Rough figures, taken from calculations and perturbed at random

α-Al2O3, complex of F substituting for O and a missing O atom | approximate HSE06 (remark: F_O–v_O(-2) has rearranged away from the named sites) | transition level above valence band (-1/-2) 7.93 eV
monoclinic HfO2, Sr on the Hf sublattice directly beside Sn occupying one Hf site | approximate HSE06 (remark: the host may rearrange around Sn_Hf–Sr_Hf(+1); a lower state of Sn_Hf–Sr_Hf(+1) may be missing; the host may rearrange around Sn_Hf–Sr_Hf(0)) | charge transition level (+1/0) below the conduction band minimum 5.26 eV
wurtzite GaN, complex of a C_N substitution and Ca replacing a Ga atom | approximate HSE06 (remark: C_N–Ca_Ga(+4) may not be converged) | +4/+2 thermodynamic level (from VBM) 0.39 eV